Estimates, from a fitted model

Columns: ML-estimated average atomic volume [Å³]; ML-estimated fusion temperature [kelvin]; ML-estimated thermal conductivity [W/(m K)]
LuNaGe2O6 12.8 1639 4.18
Cu3PTe2Se2 23 913 2.04
LaK3PCO7 15.6 1316 1.11
HoAl5Fe intermetallic 17.0 1586 24.0
SmReN4 12.2 1757 7.0
VCoBaO4F 13.7 1427 1.89
barium nickel tungsten sulfide (Ba2NiWS6) 22 1516 0.77
calcium silver mercury oxide (CaAg2Hg2O4) 16.4 1072 1.71
Er2H3P3O9 12.7 1023 2.82
Dy3In4Ni8 intermetallic 16.6 1469 20.2
LaTa4S8 19.6 1999 2.27
orthorhombic Hf2CoSn2 intermetallic (Cmce) 19.2 1693 8.3
AuPtI3Cl 31 621 0.75
K2FeP2S7 25 877 1.37
AlH5C2SCl3 16.4 358 1.61
CuH6AuSe5N3O 15.6 492 1.29
strontium copper iron fluoride (SrCuFeF7) 13.2 1092 1.80
orthorhombic potassium dysprosium cadmium sulfide (KDyCdS3) (Cmcm) 26 1422 1.60
YbAg4 20 1055 65
InCs6Te4Cl 46 963 0.398
C6CoCs2FeN6 17.2 830 2.05
Ba6Tm5Dy3Fe4O26 14.0 1951 1.59
AgLi5Se4Cl2O12 14.5 745 1.24
barium magnesium aluminum telluride (BaMg2Al6Te12) 32 1246 0.92